Estimates for ideal, clean interfaces

Nb2GaC(0001) (P6_3/mmc)/TaSb2(10-1) (C2/m) interface by surrogate r²SCAN+rVV10 → interfacial work of separation 2.64 J/m2
P63mc GaN(10-10) on Pna21 ZnSiN2(100) by surrogate r²SCAN+rVV10 → interfacial work of separation 4.28 J/m2
NiB(010) (Cmcm)/Mg3Sb2(10-11) (P-3m1) interface by surrogate r²SCAN+rVV10 (remark: this method failed a lab check: work of separation) → interfacial work of separation 1.08 J/m2
Cr3C2(001) (Pnma)/CaZrO3(010) (Pnma) interface by surrogate r²SCAN+rVV10 (remark: this method failed a lab check: work of separation) → interfacial work of separation 2.24 J/m2
CoB(110) (Pnma)/InP(100) (F-43m) interface by surrogate r²SCAN+rVV10 (remark: this method failed a lab check: work of separation) → interfacial work of separation 3.04 J/m2
P63/mcm Ti5Si3(0001) on F-43m BeSe(111)A by surrogate r²SCAN+rVV10 (remark: this method failed a lab check: work of separation) → interfacial work of separation 2.39 J/m2
P3121 BeF2(10-11) on Ibam Ba2ZnAs2(010) by surrogate r²SCAN+rVV10 → interfacial work of separation 0.73 J/m2
In(110) (I4/mmm)/RbTbSe2(10-11) (R-3m) interface by surrogate r²SCAN+rVV10 (remark: this method failed a lab check: work of separation) → interfacial work of separation 0.4 J/m2
BPO4(100) (I-4)/InSb(100) (F-43m) interface by surrogate r²SCAN+rVV10 → interfacial work of separation 0.25 J/m2
YbPd(110) (Pm-3m)/MoS2(0001) (P6_3/mmc) interface by surrogate r²SCAN+rVV10 (remark: this method failed a lab check: work of separation) → interfacial work of separation 1.31 J/m2
Cr(111) (Im-3m)/Mg(0001) (P6_3/mmc) interface by surrogate r²SCAN+rVV10 → interfacial work of separation 2.28 J/m2
YP(100) (Fm-3m)/Ag2F(10-10) (P-3m1) interface by surrogate r²SCAN+rVV10 → interfacial work of separation 1.79 J/m2
Ir(111) (Fm-3m)/K2S3(010) (Cmc2_1) interface by surrogate r²SCAN+rVV10 (remark: this method failed a lab check: work of separation) → interfacial work of separation 2.07 J/m2
NiAl(110) (Pm-3m)/Mo(110) (Im-3m) interface by surrogate r²SCAN+rVV10 → interfacial work of separation 4.25 J/m2
LaPb3(111) (Pm-3m)/Y2C(0001) (R-3m) interface by surrogate r²SCAN+rVV10 → interfacial work of separation 2.1 J/m2
BaF2(111) (Fm-3m)/Ag3AsS4(010) (Pmn2_1) interface by surrogate r²SCAN+rVV10 → interfacial work of separation 0.31 J/m2
P-3m1 Ta2C(01-11) on Pnma IrSi(011) by surrogate r²SCAN+rVV10 → interfacial work of separation 3.62 J/m2
Pnma Ru4Si3(001) on I4/mmm Ba4Sb2O(001) by surrogate r²SCAN+rVV10 (remark: this method failed a lab check: work of separation) → interfacial work of separation 1.43 J/m2
Au(110) (Fm-3m)/Sn(100) (I4_1/amd) interface by surrogate r²SCAN+rVV10 → interfacial work of separation 1.85 J/m2
Cu(100) (Fm-3m)/HgF2(100) (Fm-3m) interface by surrogate r²SCAN+rVV10 (remark: this method failed a lab check: work of separation) → interfacial work of separation 2.2 J/m2
TaAs2(10-1) (C2/m)/In(110) (I4/mmm) interface by surrogate r²SCAN+rVV10 → interfacial work of separation 1.05 J/m2
C2/m Ga4GeO8(001) on F-43m AlSb(110) by surrogate r²SCAN+rVV10 → interfacial work of separation 1.93 J/m2
Fe3Al(111) (Fm-3m)/CdAs2O6(10-10) (P-31m) interface by surrogate r²SCAN+rVV10 (remark: this method failed a lab check: work of separation) → interfacial work of separation 3.59 J/m2
Fd-3m LaRu2(110) on P63/mmc Ti2AlC(0001) by surrogate r²SCAN+rVV10 → interfacial work of separation 4.2 J/m2